Estimated by a model fitted to DFT

monoclinic HfO2, Mn on Hf's site next to Mo on Hf's site
functional: ML-HSE06
remark: shallow levels aren't counted
transition level above valence band (+1/0): 2.35 eV

3C-SiC (F-43m), nearest-neighbor pair of B substituting for C and substitutional As on the C sublattice
functional: ML-estimated HSE06
remark: shallow levels aren't counted
+1/0 level, VBM-referenced: 0.48 eV